Estimates, from a fitted model

For each compound: ML-estimated band gap [eV]; ML-estimated formation enthalpy [eV/atom]; ML-estimated Debye characteristic temperature [K]
W2BaO7 is 3.64, -2.52, 280
Li2.91Ag0.09Bi is 0.67, -0.57, 244
CuAl0.18Ga0.82Te2 is 1.40, -0.38, 227
Mn1.84Al0.256Y0.064Si0.84S4 is 2.72, -1.05, 333
EuIn4O12Sr3 is 3.08, -2.52, 413
K3Y0.98Ce0.02P2O8 is 7.61, -2.95, 423
Cs2Ge2Cd3Se8 is 2.29, -0.79, 155
Na2CdS2 (space group Ibam) is 2.89, -1.07, 265